Estimates for ideal, clean interfaces

SmRh(110)/TiAlN2(110) [rock salt (100)] stack / ML-r²SCAN+rVV10 / separation work: 1.96 J/m2
LaCuO2(01-12)/TiPtGe(110) stack / ML-r²SCAN+rVV10 / separation work: 1.67 J/m2
P63/mcm Sc5Ge3(0001) on Cmcm NiB(111) / ML-r²SCAN+rVV10 / separation work: 2.65 J/m2
HfMo2(100)/YGe(001) stack / ML-r²SCAN+rVV10 / separation work: 3.13 J/m2
Ti5Si4(101)/InGaO3(10-12) stack / ML-r²SCAN+rVV10 (remark: this method failed a lab check: work of separation) / separation work: 2.72 J/m2
SrO(100)/Cu2ZnSnS4(001) stack / ML-r²SCAN+rVV10 / separation work: 1.23 J/m2
Sn(100) on CaWO4(001) / ML-r²SCAN+rVV10 (remark: this method failed a lab check: a work of adhesion's change between two substrates) / ideal work of separation (W_sep): 0.32 J/m2
Cu(001) on Ta2Si(112) / ML-r²SCAN+rVV10 (remark: this method has passed no lab check, and failed one on pairs that react) / ideal work of separation (W_sep): 3.59 J/m2
TiGa3(001)/HoTe(100) stack / ML-r²SCAN+rVV10 / separation work: 1.6 J/m2
Pt3Sn(111) on Ta2Si(112) / ML-r²SCAN+rVV10 (remark: this method has passed no lab check, and failed one on pairs that react) / ideal work of separation (W_sep): 3.87 J/m2
Bi2Ir2O7(110)/Ni2Si(001) stack / ML-r²SCAN+rVV10 / separation work: 3.27 J/m2
TaO2(100)/Mo5Si3(100) stack / ML-r²SCAN+rVV10 / separation work: 2.16 J/m2